Values estimated by a neural network for possibly hypothetical materials (not calculations).

1L-WS2 supported on titanium nitride (110) | ML-r²SCAN+rVV10 | unrelaxed work of separation 1.10 J/m²